P4Pt (space group I4/m) was studied in ML-r2SCAN, where its ħω_p equals 3.52 eV.
Within ML-r2SCAN, CaAuGa$_5$ (space group P4/mmm) is found to have a ħω_p of 6.40 eV.
Hf$_2$GaSiPd$_{12}$ (space group P$\bar{3}$m1) was studied in ML-r2SCAN, where its ħω_p equals 3.00 eV.
MoZn$_2$Sr$_3$ (space group P4/mmm) was studied in ML-r2SCAN, where its ħω_p equals 3.54 eV.
Within ML-r2SCAN, U$_2$Co$_3$Ge (space group P6$_3$/mmc) is found to have a ħω_p of 2.65 eV.
Ce$_2$Ag$_3$Ir$_4$O$_{18}$ (space group Pmm2) was studied in ML-r2SCAN, where its ħω_p equals 1.41 eV.
Mn$_2$ZnGa (space group I4/mmm) was studied in ML-r2SCAN, where its ħω_p equals 4.60 eV.
Sc$_2$Pd$_9$In (space group P4/mmm) was studied in ML-r2SCAN, where its ħω_p equals 3.85 eV.
Cu$_3$Ge$_3$Pd$_9$Rh (space group R$\bar{3}$m) was studied in ML-r2SCAN, where its ħω_p equals 4.07 eV.
Within ML-r2SCAN, BiMn$_2$O$_6$ (space group P$\bar{3}$1m) is found to have a ħω_p of 1.80 eV.
Within ML-r2SCAN, Mg15Zn2Ru4 (space group Pmmm) is found to have a ħω_p of 3.46 eV.
ThMg$_2$Al$_3$Ag$_{12}$Sn$_2$ (space group Fmmm) was studied in ML-r2SCAN, where its ħω_p equals 4.20 eV.